1. monoclinic holmium molybdenum nitride (Ho2Mo2N3) (C2/m): ML-r2SCAN meta-GGA electron-phonon resistivity at 300 K 56 μΩ·cm
2. monoclinic zirconium nitride (Zr7N9) (C2/m): ML-r2SCAN meta-GGA ΔE_f -1.79 eV/atom
3. orthorhombic lanthanum beryllium copper oxide (La8BeCu7O20) (Pbca): ML-r²SCAN+rVV10 predicted E_gap 0.77 eV
4. (011) orthorhombic intermetallic SrRuPtGa surface (Pmmm): ML-r2SCAN meta-GGA surface energy σ 1.04 J/m^2
5. tetragonal radium strontium copper oxide (RaSrCu2O4) (P4/mmm): ML-r²SCAN+U bulk modulus K 111 GPa
6. film of Pb(111) on bixbyite-type In2O3(110): ML-r²SCAN+rVV10 with HSE06 band edges n-SBH -0.17 eV
7. cubic intermetallic NbCoRhGa (F-43m): ML-r2SCAN meta-GGA ΔE_f -0.50 eV/atom
8. Zn0.375Cd0.625Se/In0.875Ga0.125As0.3125P0.6875 on GaAs(001): ML-HSE06+SOC (remark: this method failed a lab check) CBO (second layer relative to the first layer) 0.10 eV
9. monolayer MoSe2 on 1T-TaSe2: ML-r²SCAN+rVV10 with HSE06 band edges (remark: this method failed a lab check) n-SBH 1.13 eV
10. orthorhombic antiperovskite Sr3SiO, missing O atom: ML-HSE06 hybrid DFT (remark: further charges may be stable) transition level ε(+/0) measured from the VBM 0.38 eV
11. monoclinic HfScBeLuO6 (P2_1), neutral missing O atom, O-rich regime: ML-r2SCAN meta-GGA defect formation energy 6.89 eV
12. Al0.125Ga0.875As/Al0.6875Ga0.3125As on GaAs(001): ML-HSE06+SOC (remark: this method failed a lab check) CBO (second layer relative to the first layer) 0.18 eV
13. cubic ZrN(100)/orthorhombic SiSe2(010) interface: ML-r²SCAN+rVV10 with HSE06 band edges (remark: this method failed a lab check) n-SBH 0.60 eV
14. monoclinic In2FeSe3S (P2_1/c), missing In atom: ML-HSE06 hybrid DFT (remark: further charges may be stable) transition level ε(0/-) measured from the VBM 0.46 eV
15. orthorhombic hafnium zirconium titanium oxide (HfZrTiO6) (Pbcn): ML-r2SCAN meta-GGA clamped-ion permittivity ε_∞ computed with the r2SCAN functional 5.17
16. hexagonal tantalum iridium carbide (Ta4IrC3) (P6_3/mmc): ML-r²SCAN, quasi-harmonic to first order r²SCAN orientation-averaged coefficient of linear thermal expansion at 300 K 5.7 ×10⁻⁶ K⁻¹
17. MnCr2TcGeCSe (I4mm): ML-r2SCAN meta-GGA predicted E_gap 0.00 eV
18. monoclinic AuPbTlNa8N4O18 (P2_1/c): ML-HSE06 hybrid DFT predicted E_gap 3.53 eV
19. tetragonal cesium calcium bromide (CsCa2Br5) (I4/mcm), Cs–Ca exchange defect, charge: 0: ML-r²SCAN+rVV10 formation energy of a close antisite pair 1.46 eV
20. SnBi2Te4 (R-3m): ML-r²SCAN and r²SCAN+rVV10 static dielectric constant ε_0 138
21. tetragonal chromium tungsten nitride (Cr2W10N13) (P4/mbm): ML-DFT (PBEsol) bulk modulus K 353 GPa
22. SrZnPo2O6 (Pbca), temperature: 300: ML-r²SCAN+rVV10 direction-averaged phonon thermal conductivity of the isotopically pure crystal at 300 K from the Boltzmann transport equation with r2SCAN 1.27 W/mK
23. (111) cubic intermetallic Rh3Al surface (Pm-3m): an ML model of the study of adsorption in HSE06 (starting from r²SCAN+rVV10's structures) HSE06 ΔE_ads(S) -1.90 eV
24. monoclinic copper titanium oxide (CuTi2O5) (C2/c): ML-r²SCAN+U predicted E_gap 1.90 eV
25. cubic potassium scandium fluoride (KSc3F10) (Fm-3m), substitutional Ni on the Sc site: ML-r²SCAN with HSE06 band edges (remark: further charges may be stable) transition level ε(0/-) measured from the VBM 3.26 eV
26. rhombohedral barium platinum oxide (Ba5Pt2O9) (R-3): ML-r2SCAN meta-GGA ΔE_f -2.17 eV/atom
27. tetragonal lithium strontium copper nitride (Li3SrCuN2) (I4_1md), Cu interstitial: ML-HSE06 hybrid DFT (remark: further charges may be stable) transition level ε(+/0) measured from the VBM 1.40 eV
28. Ca6HfO8 (Fm-3m): ML-r²SCAN0 static dielectric constant ε_0 11.4
29. (112) tetragonal Mn2BaSbP surface (I4mm): ML-r2SCAN meta-GGA surface energy σ 0.69 J/m^2
30. orthorhombic Cu4Hf2BaGe2O13 (Pbam): ML-r²SCANh ΔE_f -2.15 eV/atom
31. amorphous Te62In38 oxide: ML-r²SCAN+rVV10 (remark: a learned potential made the glass) per-atom formation energy -1.39 eV/atom
32. tetragonal calcium bismuth sulfide (Ca4Bi2S) (I4/mmm): ML-r²SCAN+rVV10 direction-averaged phonon thermal conductivity of the isotopically pure crystal at 300 K from the Boltzmann transport equation with r2SCAN 1.45 W/mK